| crystal | symmetry | functional | formation enthalpy [eV per atom] |
|---|---|---|---|
| Ti₆CoSb₂ | #189 | ML-r2SCAN | -0.5 |
| Sc₃Mg₄Al | #71 | ML-r2SCAN | -0.1 |
| Y₆Pt₂Se₃S | #12 | ML-PBEsol | -1.7 |
| SrAl₈Zn₃Ga₂ | #99 | ML-r2SCAN | -0.1 |
| Au2InGaSe4 | I-4 | ML-r2SCAN+rVV10 | -0.3 |
| Ba₂PdIn₄P₃ | #8 | ML-r2SCAN | -0.7 |
| CsRbHf4Zr4N10 | Pmma | ML-r2SCAN+rVV10 | -1.8 |
| TiFeNiRh | #47 | ML-r2SCAN | -0.4 |
| Lu₄Ge₂Te₃AuO₁₂ | #5 | ML-r2SCAN | -2.3 |
| Mn₃Nb₃Ga₂PdAu | #6 | ML-r2SCAN | -0.2 |
| GaClOF₄ | #4 | ML-r2SCAN+rVV10 | -1.8 |
| KBiTeS | #216 | ML-r2SCAN+rVV10 | -0.8 |
| La₃Al₃Si₂ | #63 | ML-r2SCAN | -0.6 |
| LiIn₂Se₃Cl | #212 | ML-r2SCAN+rVV10 | -1.0 |
| Hf₃Zr₃FeIn₂ | #189 | ML-r2SCAN | -0.2 |
| K₂CuMn₂(SH)S₃ | #8 | ML-r2SCAN | -1.0 |
| malayaite (CaSnSiO₅) | - | ML-r2SCAN | -2.8 |
| Ge15CoS48 | Cm | ML-r2SCAN+rVV10 | -0.2 |
| Fe₂As₂O₇ | #15 | ML-r2SCAN | -1.4 |
| Pb₂TiO₆ | #136 | ML-HSE06 | -1.5 |
| MgBS2 | Pca21 | ML-r2SCAN | -0.9 |
| Ge13H10BiBr3O7 | P-1 | ML-r2SCAN+rVV10 | -0.6 |
| Ra₃Y₄O₉ | #148 | ML-r2SCAN+rVV10 | -3.5 |
| Ba₄Bi₃SnO₁₂ | #148 | ML-r2SCAN | -2.1 |
| LiYBe₂F₈ | #15 | ML-r2SCAN | -3.8 |
| Ca₂LaSbO₆ | #148 | ML-r2SCAN | -2.8 |
| Ba2Ag8Se6S | Cmcm | ML-vdW-DF3-opt2 | -0.5 |
| In₆O₇F₅ | #5 | ML-r2SCAN+U | -2.2 |
| In₃AsTe₂ | #71 | ML-r2SCAN | -0.3 |
| CdSr₂F₆ | #139 | ML-r2SCAN | -3.6 |
| Na₃MoN₃ | #5 | ML-r2SCAN | -0.5 |
| BiInS₃ | #40 | ML-HSE06+D3 | -0.5 |